According to ML-HSE06 on a learned potential's paths, Cu vacancy hopping in copper aluminium disulphide (space group C222) (ion charge: 2, path: the easiest) has a diffusion barrier of 0.82 eV. According to ML-r2SCAN+rVV10 on a learned potential's paths, Bi hopping between interstitial positions in Bi2SeTe2 (space group Immm) (ion charge: 3, path: the easiest) has a diffusion barrier of 0.70 eV. According to ML-r2SCAN on a learned potential's paths, Ni migration by the interstitial mechanism in NiInO2 (space group R-3m) (charge: 1, path: the easiest) has a diffusion barrier of 0.77 eV. At the ML-r2SCAN on a learned potential's paths level, Os vacancy hopping in Os3Ge (space group Pm-3n) (path: the easiest) shows a diffusion barrier of 1.97 eV. At the ML-r2SCAN on a learned potential's paths level, Co vacancy hopping in Co4ZnB4 (space group Immm) (path: the easiest) shows a diffusion barrier of 2.13 eV. According to ML-r2SCAN on a learned potential's paths, Ni hopping between interstitial positions in antiperovskite Ni3ZnC (path: the easiest) has a diffusion barrier of 0.57 eV. At the ML-r2SCAN on a learned potential's paths level, Sr migration by the interstitial mechanism in Sr2LaRuO6 (space group R-3) (charge: 2, path: the easiest) shows a diffusion barrier of 0.49 eV. According to ML-r2SCAN+rVV10 on a learned potential's paths, Cu migration by the vacancy mechanism in Cu2InSiTe4 (space group I-42m) (charge: 1, path: the easiest) has a diffusion barrier of 0.83 eV. At the ML-HSE06 on a learned potential's paths level, Cs vacancy hopping in Cs6Bi4O9 (space group P-1) (ion charge: 2, path: the easiest) shows a diffusion barrier of 0.50 eV. According to ML-HSE06 on a learned potential's paths, S migration by the vacancy mechanism in Na3Ca2US6 (space group C2/m) (charge: -2, path: the easiest) has a diffusion barrier of 1.25 eV. At the ML-r2SCAN on a learned potential's paths level, Fe vacancy hopping in Fe14CoAl (space group R3m) (path: the easiest) shows a diffusion barrier of 0.61 eV. According to ML-HSE06 on a learned potential's paths, Te vacancy hopping in FeCdTe2 (space group P-4m2) (ion charge: -2, path: the easiest) has a diffusion barrier of 1.13 eV. According to ML-r2SCAN+rVV10 on a learned potential's paths, Ba hopping between interstitial positions in Ba3BiO (space group P6_3/mmc) (path: the easiest) has a diffusion barrier of 0.18 eV. At the ML-r2SCAN on a learned potential's paths level, Cu hopping between interstitial positions in CuAuS4 (space group Fmm2) (path: the easiest) shows a diffusion barrier of 0.28 eV. According to ML-r2SCAN on a learned potential's paths, Ge vacancy hopping in Pr2AlGaGe (space group I4/mmm) (path: the easiest) has a diffusion barrier of 1.61 eV. At the ML-HSE06 on a learned potential's paths level, Li hopping between interstitial positions in RbLiS3O10 (space group Pnma) (ion charge: 1, path: the easiest) shows a diffusion barrier of 0.45 eV. According to ML-HSE06 on a learned potential's paths, Cu hopping between interstitial positions in BiCuO2F (space group Cc) (ion charge: 2, path: the easiest) has a diffusion barrier of 0.53 eV. At the ML-r2SCAN on a learned potential's paths level, Mg vacancy hopping in Mg3Sn2 (space group R-3c) (path: the easiest) shows a diffusion barrier of 0.42 eV. According to ML-HSE06 on a learned potential's paths, Al hopping between interstitial positions in ordered In0.875Al0.125As (space group F-43m) (ion charge: 3, path: the easiest) has a diffusion barrier of 1.28 eV. According to ML-r2SCAN on a learned potential's paths, Pd vacancy hopping in Sc2MnGe2Pd6 (space group P-4m2) (path: the easiest) has a diffusion barrier of 0.76 eV. According to ML-r2SCAN on a learned potential's paths, O vacancy hopping in calcium magnesium dioxide (space group P2/m) (ion charge: -2, path: the easiest) has a diffusion barrier of 1.26 eV. According to ML-HSE06 on a learned potential's paths, La hopping between interstitial positions in CaLa2ZrSe6 (space group Pnnm) (ion charge: 1, path: the easiest) has a diffusion barrier of 1.30 eV. According to ML-r2SCAN+rVV10 on a learned potential's paths, K migration by the vacancy mechanism in K3Cu4Ag4S6 (space group P4mm) (path: the easiest) has a diffusion barrier of 0.63 eV. According to ML-r2SCAN on a learned potential's paths, Cu hopping between interstitial positions in CuVO3 (space group R-3) (ion charge: 1, path: the easiest) has a diffusion barrier of 0.13 eV. At the ML-HSE06 on a learned potential's paths level, Ga migration by the vacancy mechanism in GaTaO4 (space group C2/m) (charge: 3, path: the easiest) shows a diffusion barrier of 1.54 eV. According to ML-r2SCAN on a learned potential's paths, Sn hopping between interstitial positions in Y10Cu3Ag3Sn6 (space group P3_221) (path: the easiest) has a diffusion barrier of 0.74 eV. At the ML-r2SCAN on a learned potential's paths level, Ir migration by the interstitial mechanism in Sr3IrIn (space group Pmmn) (path: the easiest) shows a diffusion barrier of 0.76 eV. At the ML-HSE06 on a learned potential's paths level, S hopping between interstitial positions in SrTmCuS3 (space group Cmcm) (path: the easiest) shows a diffusion barrier of 0.46 eV. At the ML-HSE06 on a learned potential's paths level, Ag hopping between interstitial positions in Ag8TaNb7O24 (space group R3) (ion charge: 1, path: the easiest) shows a diffusion barrier of 0.45 eV. At the ML-r2SCAN on a learned potential's paths level, Al hopping between interstitial positions in ScAl3As4 (space group P31c) (ion charge: 3, path: the easiest) shows a diffusion barrier of 0.95 eV. At the ML-r2SCAN on a learned potential's paths level, vanadium vacancy hopping in Ag7V8O24 (space group P1) (path: the easiest) shows a diffusion barrier of 1.69 eV. At the ML-r2SCAN+rVV10 on a learned potential's paths level, S vacancy hopping in LaYAsS (space group R3m) (path: the easiest) shows a diffusion barrier of 3.00 eV.